{"formula": "Zn3MgTe4", "sg": "No. 215", "case": "(3 1 0) surface", "xc": "ML-r2SCAN", "OOH adsorption energy (r2SCAN) [eV]": 3.5}
{"formula": "Y3Fe2Si3", "sg": "No. 63", "case": "(0 2 1) surface", "xc": "ML-r2SCAN", "Ead of H using r²SCAN [eV]": -0.9}
{"formula": "TlScS2", "sg": "P63/mmc", "case": "(10-13) surface", "xc": "ML-RPBE", "adsorption energy of CH3 calculated with the RPBE functional [eV]": 1.4}
{"formula": "CaY2O", "sg": "No. 166", "case": "(0001) surface", "xc": "ML-RPBE", "adsorption energy of CO calculated with the RPBE functional [eV]": -2.0}
{"formula": "Pd2Ge", "sg": "No. 189", "case": "(11-21) surface", "xc": "an ML model of the study of adsorption in HSE06+D4 (starting from r²SCAN's structures)", "HSE06-D4 adsorption energy of H2O [eV]": -0.5}
{"formula": "Nd3SbS6", "sg": "No. 36", "case": "(1 1 0) surface", "xc": "ML-RPBE", "RPBE adsorption energy of H [eV]": 0.6}
{"formula": "WMnNi6", "sg": "No. 123", "case": "(0 0 1) surface", "xc": "ML-RPBE", "RPBE adsorption energy of H [eV]": -0.5}
{"formula": "Mg16In6Ge3OsPt2", "sg": "No. 194", "case": "(10-10) surface", "xc": "an ML model of the study of adsorption in HSE06+D4 (starting from r²SCAN's structures)", "HSE06-D4 adsorption energy of CO [eV]": -1.0}
{"formula": "Ni2Mo2As", "sg": "P3m1", "case": "(11-20) surface", "xc": "ML-r2SCAN", "Ead of F using r²SCAN [eV]": -1.6}
{"formula": "Sc5C2P2", "sg": "No. 64", "case": "(1 0 0) surface", "xc": "an ML model of the study of adsorption in HSE06 (starting from r²SCAN's structures)", "ΔE_O* (HSE06) [eV]": -2.1}
{"formula": "SrN5In2", "sg": "No. 71", "case": "(1 1 2) surface", "xc": "ML-RPBE", "adsorption energy of CO calculated with the RPBE functional [eV]": -0.6}
{"formula": "BaF4", "sg": "No. 139", "case": "(0 0 1) surface", "xc": "an ML model of the study of adsorption in HSE06 (starting from r²SCAN+rVV10's structures)", "adsorption energy E_ads of CO calculated with the HSE06 hybrid functional [eV]": -0.3}
{"formula": "ScAu5Zn6", "sg": "No. 71", "case": "(1 1 2) surface", "xc": "an ML model of the study of adsorption in HSE06+D4 (starting from r²SCAN's structures)", "ΔE_ads of H (HSE06-D4) [eV]": -0.2}
{"formula": "Y2B4C", "sg": "No. 55", "case": "(0 0 1) surface", "xc": "ML-RPBE", "RPBE adsorption energy of H [eV]": -1.0}
{"formula": "Ca6Bi2NS", "sg": "No. 225", "case": "(1 0 0) surface", "xc": "ML-RPBE", "RPBE adsorption energy of N [eV]": -0.6}
{"formula": "Sc8P3S4", "sg": "No. 12", "case": "(1 1 1) surface", "xc": "ML-r2SCAN", "OOH adsorption energy (r2SCAN) [eV]": 1.8}